Estimated by a model fitted to DFT

crystal	system	method	remark	position of the 0/-1 level above the VBM [eV]
m-HfO2	first-neighbour pair formed by an interstitial Na atom and Ta occupying one Hf site	ML-predicted HSE06	shallow levels aren't counted	5.62